# Neural-network predictions for known or invented materials (not simulated directly)

When Mo2TiN3 (space group I4/mmm) is calculated with ML-r2SCAN, quasi-harmonic to first order, the r2SCAN-calculated average linear thermal expansivity at T = 300 K is 7.2 ppm/K. When C16H12N2S3 (space group P-1) is calculated with ML-r2SCAN, the α$_{V}$/3 at 300 K is 22.7 ppm/K. We ran ML-r2SCAN on monoclinic B$_{3}$GaN$_{4}$ (space group Cm) and found that its α$_{V}$/3 at 300 K is 2.8 ppm/K. We ran ML-r2SCAN+rVV10, quasi-harmonic to first order on BaBe2As2 (space group I4/mcm) and found that its r2SCAN-calculated average linear thermal expansivity at T = 300 K is 13.1 ppm/K. When tetragonal HfO$_{6}$Sn$_{2}$ (space group P4$_{2}$/mnm) is calculated with ML-r2SCAN, quasi-harmonic to first order, the r2SCAN-calculated average linear thermal expansivity at T = 300 K is 3.1 ppm/K. When trigonal Ni$_{8}$Zn (space group P$\bar{3}$1m) is calculated with ML-r2SCAN, the α$_{V}$/3 at 300 K is 12.0 ppm/K. We ran ML-r2SCAN, quasi-harmonic to first order on cubic Br$_{8}$Li$_{6}$Mg (space group Fm$\bar{3}$m) and found that its r2SCAN-calculated average linear thermal expansivity at T = 300 K is 37.4 ppm/K. We ran ML-r2SCAN on trigonal manganese monosulfide (space group P3m1) and found that its α$_{V}$/3 at 300 K is 3.7 ppm/K. When Hf4Sc4AgAu (space group P2/m) is calculated with ML-r2SCAN, the α$_{V}$/3 at 300 K is 9.3 ppm/K. When monoclinic magnesium indium selenide (space group P2/m) is calculated with ML-r2SCAN, the α$_{V}$/3 at 300 K is 13.6 ppm/K. When hexagonal CuSe$_{2}$Y (space group P6$_{3}$/mmc) is calculated with ML-r2SCAN, quasi-harmonic to first order, the r2SCAN-calculated average linear thermal expansivity at T = 300 K is 9.5 ppm/K. When V2GeS3 (space group Imm2) is calculated with ML-r2SCAN, the α$_{V}$/3 at 300 K is 11.3 ppm/K. When hexagonal titanium tin carbide (space group P6$_{3}$/mmc) is calculated with ML-r2SCAN, the α$_{V}$/3 at 300 K is 8.1 ppm/K. When tetragonal calcium peroxide (space group I4/mmm) is calculated with ML-r2SCAN, the α$_{V}$/3 at 300 K is 19.0 ppm/K. When Rb2GeSe3 (space group C2/m) is calculated with ML-r2SCAN, the α$_{V}$/3 at 300 K is 28.1 ppm/K. When Pd5PbSn (space group P4/mmm) is calculated with ML-r2SCAN, quasi-harmonic to first order, the r2SCAN-calculated average linear thermal expansivity at T = 300 K is 13.5 ppm/K. When rhombohedral Ta$_{7}$W (space group R$\bar{3}$m) is calculated with ML-r2SCAN, the α$_{V}$/3 at 300 K is 6.1 ppm/K. We ran ML-r2SCAN, quasi-harmonic to first order on hexagonal Ge$_{2}$Rh$_{3}$Y (space group P6/mmm) and found that its r2SCAN-calculated average linear thermal expansivity at T = 300 K is 9.7 ppm/K. When monoclinic Bi$_{2}$O$_{12}$Se$_{3}$ (space group C2/c) is calculated with ML-r2SCAN, quasi-harmonic to first order, the r2SCAN-calculated average linear thermal expansivity at T = 300 K is 11.7 ppm/K. When Pd4Al3Ga (space group R3) is calculated with ML-r2SCAN, quasi-harmonic to first order, the r2SCAN-calculated average linear thermal expansivity at T = 300 K is 11.6 ppm/K. We ran ML-r2SCAN, quasi-harmonic to first order on AlHfNb (space group P4/nmm) and found that its r2SCAN-calculated average linear thermal expansivity at T = 300 K is 7.7 ppm/K. We ran ML-r2SCAN, quasi-harmonic to first order on orthorhombic Ga$_{2}$Si$_{3}$Ti (space group Fmm2) and found that its r2SCAN-calculated average linear thermal expansivity at T = 300 K is 11.9 ppm/K. When triclinic O$_{36}$WY$_{17}$Zr$_{6}$ (space group P1) is calculated with ML-r2SCAN, the α$_{V}$/3 at 300 K is 6.7 ppm/K. We ran ML-r2SCAN+rVV10, quasi-harmonic to first order on PbMgGeS4 (space group I-4) and found that its r2SCAN-calculated average linear thermal expansivity at T = 300 K is 12.2 ppm/K.